# Neural-network predictions for materials that may not exist

Calculations on GdIn<sub>2</sub>Si<sub>9</sub>S<sub>5</sub> (space group Fddd) with ML-r2SCAN+rVV10 (remark: without LO-TO splitting) yield a top optical phonon of 530 cm⁻¹.
With ML-r2SCAN+rVV10 with HSE06 band edges, we obtain for Pt<sub>3</sub>Sn (111) on a BiOCl (001) (matlockite type) substrate an electron barrier of 0.36 eV.
With ML-r²SCAN, we obtain for CaLa2GeO6 (space group R-3) a mean electron mass of 3.0 electron masses.
With ML-r2SCAN with HSE06 band edges, we obtain for Zr<sub>3</sub>Ir deposited on α-Ga<sub>2</sub>O<sub>3</sub> (11-20) (remark: this method failed a lab check) an electron barrier of 0.27 eV.
Calculations on glassy 87.6GeO<sub>2</sub>-7.9Ga<sub>2</sub>O<sub>3</sub>-4.5Ta<sub>2</sub>O<sub>5</sub> (mol%) with ML-r2SCAN with HSE06's shift (remark: a learned potential made the glass; this method failed a lab check) yield an estimated Tauc gap of 4.71 eV.
Calculations on rubidium hexafluoroantimonate (RbSbF<sub>6</sub>) (space group R-3) with ML-r2SCAN+rVV10 (remark: without LO-TO splitting) yield a top optical phonon of 641 cm⁻¹.
With ML-r²SCAN, we obtain for In<sub>4</sub>GeS<sub>4</sub> (space group Pa-3) a shear modulus of 19.7 GPa.
With ML-r²SCAN, we obtain for Ru3Tl on amorphous ZrO2 (remark: a learned potential made the glass; this method failed a lab check) an effective work function of 4.24 eV.
Calculations on a (010)-oriented surface of LiMgCdAlO<sub>4</sub> (space group Pc) with ML-r2SCAN+U yield an ionization potential of 5.93 eV.
Calculations on Cmcm Ca3VN3(001) on Pm-3m SrTiO3(110), fit 2 with ML-r2SCAN+rVV10 with HSE06 band edges yield a valence offset (film less substrate) of 2.35 eV.
With ML-r2SCAN+rVV10, we obtain for Ca<sub>2</sub>ZrS<sub>4</sub> (space group Pbam) (remark: without LO-TO splitting) a top optical phonon of 347 cm⁻¹.
With ML-r2SCAN+rVV10, we obtain for CaCd<sub>3</sub>As<sub>6</sub>O<sub>18</sub>Br<sub>2</sub> (space group P-1) an estimated band gap of 2.52 eV.
With ML-r2SCAN with HSE06 band edges, we obtain for GdB<sub>6</sub> deposited on ZnSe (001) (remark: this method failed a lab check; 4f levels left out) an electron barrier of 0.64 eV.
Calculations on an isolated Sb impurity in body-centered cubic molybdenum with ML-r²SCAN yield a heat of solution from its element of 0.73 eV.
With ML-r²SCAN, we obtain for a (001)-oriented surface of CaFeN<sub>2</sub> (space group I-42d) a surface energy of 1.14 J/m².
Calculations on AgTiBO<sub>4</sub> (space group I-4) with ML-HSE06 yield an electronic permittivity of 3.61.